Estimated by a model fitted to DFT

- Pmc21 AlGaN2(110) [wurtzite (10-10)] on Pna21 ZnGeN2(100): surrogate r²SCAN+rVV10 work of separation 4.08 J/m²
- PtGe2(101) on Be(0001): surrogate r²SCAN+rVV10 work of separation 2.47 J/m²